Estimates for ideal, clean interfaces

We ran estimated r²SCAN+rVV10 on Ni3Si (110) deposited on KF (100) (remark: this method failed a lab check: work of separation) and found that its work of separation is 0.5 J/m².
When P63/mmc Tc(10-10) on Pnma YScO3(001) is calculated with estimated r²SCAN+rVV10 (remark: this method failed a lab check: work of separation), the work of separation is 1.85 J/m².
We ran estimated r²SCAN+rVV10 on TbHg (111) deposited on YNi2 (111) and found that its work of separation is 3.55 J/m².
We ran estimated r²SCAN+rVV10 on Pm-3m BaSnO3(110) on Cc Cu2SiS3(010) and found that its work of separation is 1.78 J/m².
When Ru2Si (010) deposited on Nb3B2 (110) is calculated with estimated r²SCAN+rVV10, the work of separation is 5.13 J/m².
We ran estimated r²SCAN+rVV10 on YAlO3 (001) deposited on ZnTe (110) and found that its work of separation is 0.76 J/m².
When I4/mmm Pt2Si(112) on I4/mcm TiSb2(101) is calculated with estimated r²SCAN+rVV10, the work of separation is 2.07 J/m².
We ran estimated r²SCAN+rVV10 on Co2MnSi (211) deposited on ZrSi (010) and found that its work of separation is 3.37 J/m².
We ran estimated r²SCAN+rVV10 on YGe3 (021) deposited on TbN (100) (remark: this method failed a lab check: work of separation) and found that its work of separation is 1.36 J/m².
When LaCuO3 (01-12) deposited on LiZn (100) is calculated with estimated r²SCAN+rVV10, the work of separation is 4.1 J/m².
When MoP (10-10) deposited on Bi2Ir2O7 (110) is calculated with estimated r²SCAN+rVV10, the work of separation is 2.19 J/m².
When Ru (10-11) deposited on CoGe2 (201) is calculated with estimated r²SCAN+rVV10, the work of separation is 4 J/m².
When Re(0001) on Sr-ended SrHfO3(101) (orthorhombic perovskite structure) is calculated with estimated r²SCAN+rVV10 (remark: this method failed a lab check: a work of adhesion's change between two substrates), the work of separation is 1 J/m².
When P6/mmm LaGa2(0001) on R-3c Al2O3(0001) is calculated with estimated r²SCAN+rVV10 (remark: this method failed a lab check: work of separation), the work of separation is 2.09 J/m².
We ran estimated r²SCAN+rVV10 on CuS2 (110) deposited on Ca3SnO (110) (remark: this method failed a lab check: work of separation) and found that its work of separation is 2.25 J/m².
We ran estimated r²SCAN+rVV10 on RbI (110) deposited on Cs2O (0001) and found that its work of separation is 0.18 J/m².